To the reader: each result here is what a machine-learned model estimates the named functional would give, not a calculation or measurement. Some random noise has been added.

The ML-predicted r2SCAN prediction for the segregation energy (best interface site versus semiconductor bulk, negative values favour pile-up) of an interface between Zr3Cu4Si2 and Si(110) containing the Li_i defect (remark: an idealized interface) is -0.95 eV.
The ML-predicted r2SCAN value of the segregation energy for amorphous SiO2 on Si(001) with the Zr interstitial at the interface (remark: an idealized interface; a learned potential made the glass) is 0.0 eV.
In the ML-predicted r2SCAN+rVV10 description of an interface holding O at 9.6 atoms per nm² between TiAl(101) and polar orthorhombic hafnia-type HfO2(210) (remark: this method failed a lab check: a work of adhesion's change between two substrates), the work of separation is about 1.0 J/m².
In ML-predicted HSE06, the association energy (energy released on pairing, with all species neutral) associated with the H-on-Se substitution and the Br_Se substitutional defect on neighbouring sites in monolayer MoSe2 is 1.3 eV.
Checked the ML-predicted r2SCAN+rVV10 relaxed film-substrate work of separation for an overlayer of Pb(111) on MgF2(110) (rutile structure) with 3.8e14 Mn atoms per square centimetre at the buried interface (remark: this method failed a lab check: a work of adhesion's change between two substrates) and got about 0.47 J/m2.
For an extra H atom between lattice sites at the Si(111) face beneath a layer of NiGe (remark: an idealized interface), the solute segregation energy (energy with the dopant at its preferred interface site less that with it in the semiconductor) at the ML-predicted r2SCAN level of theory is -0.7 eV.
Estimated segregation energy (best interface site versus semiconductor bulk, negative values favour pile-up) for one Fe atom in an interstitial position placed at the W (bcc)-on-Si(001) interface (remark: an idealized interface) (ML-predicted r2SCAN): -3.3 eV.
For the NiAl(110)/fluorite-type NiSi2(110) interface with 0.44 ML of C (remark: not checked against measurements), the relaxed separation work at the ML-predicted r2SCAN level of theory is 1.9 J/m².
According to ML-predicted HSE06, the pair binding energy (neutral charge states, negative if unbound) for the nearest-neighbour pair of S at a site normally held by O and a single Mn interstitial in rutile TiO2 equals 0.4 eV.
Here the neutral complex binding energy for Ca at a site normally held by Mo directly beside the Si-on-Mo substitution in bulk 2H-MoS2 is given by ML-predicted HSE06 as 0.9 eV.
The ML-predicted r2SCAN data give the best-site segregation energy (interface minus semiconductor interior) for one Pd atom in an interstitial position at the junction of Zr5Si3 and Ge(110) (remark: an idealized interface) as -2.0 eV.
Note on the defect in silicon made by adding one Pt atom in an interstitial position to the vacancy-centred Se4V cluster (remark: all defects neutral): interstitial trapping energy with ML-predicted HSE06 is 1.2 eV.
Method: ML-predicted r2SCAN; property: best-site segregation energy (interface minus semiconductor interior); structure: the Zn interstitial at an interface site in the Hf5Si3 (Mn5Si3 type)/Ge(110) stack (remark: an idealized interface); value: -2.10 eV.
